Estimated by a model fitted to DFT

Formula; Space group; System; Theory; Remark; Result
monoclinic HfO2; P21/c; Fe occupying one Hf site in the first coordination shell of the Sr-on-Hf substitution; ML-estimated HSE06; shallow levels aren't counted; position of the +2/+1 level above the VBM 0.19 eV
zircon, ZrSiO4; -; La_i in the +3 charge state; estimated r2SCAN; -; kinetic barrier to long-range diffusion 1.39 eV